# Machine-learning estimates for known or invented materials (not simulated directly)

ML-r2SCAN+U run on orthorhombic Sr2MnGaO5 (space group Ima2) finished: ω_max = 747 cm⁻¹
ML-r2SCAN+U run on Li2Cr(SeO4)2 (space group P21/c) finished: ω_max = 935 cm⁻¹
ML-r2SCAN+rVV10 run on orthorhombic KAuSe (space group Cmcm) finished: ω_max = 245 cm⁻¹
ML-r2SCAN+U run on triclinic SrCrTeO6 (space group P-1) finished: ω_max = 764 cm⁻¹
ML-r2SCAN+rVV10 run on trigonal Rb2Y2Se3S (space group P3m1) finished: ω_max = 278 cm⁻¹
ML-r²SCAN run on monoclinic BaZr2Br10 (space group P2_1/m) finished: ω_max = 281 cm⁻¹
ML-r²SCAN run on Ag3Fe(CRh)6 (space group P-31m) finished: ω_max = 964 cm⁻¹
ML-r²SCAN run on rhombohedral Ti2SrTeO6 (space group R-3) finished: ω_max = 755 cm⁻¹
ML-r2SCAN+U run on Ba2NdSeO6 (space group P-1) finished: ω_max = 730 cm⁻¹
ML-r2SCAN+rVV10 run on BeCd2Si2Te7 (space group P1) finished: ω_max = 457 cm⁻¹
ML-r²SCAN run on trigonal BaZn2As2 (space group P-3m1) finished: ω_max = 215 cm⁻¹
ML-r²SCAN run on triclinic C19H16N2O4 (space group P1) finished: ω_max = 3326 cm⁻¹